About these data: all values are estimated by a machine-learned model of the named method and are neither calculated nor measured. Some random noise has been added.

System: an extra Na atom on the monolayer directly beside a single Li atom replacing Mo in MoSe₂ monolayer; functional: surrogate HSE06; pairing energy (isolated neutral defects minus neutral pair, positive if bound): 1.86 eV.
Surrogate HSE06 | a pair made of an Al vacancy and an Ag atom occupying an Al lattice site in alpha-alumina | binding energy of the complex (neutral pair from neutral constituents, > 0 is attractive) | 1.2 eV
Evaluating the binding energy (positive if they attract) (between neutral defects) for a W–Zr defect pair (W_{Cu}–Zr_{Cu}) in cuprite cuprous oxide with surrogate HSE06 gives about 2.2 eV.
The surrogate HSE06 binding energy for neutral pair from neutral constituents (isolated defects minus complex) for Se on N's site next to interstitial Li in beta-Si3N4 (P63/m) is 0.6 eV.
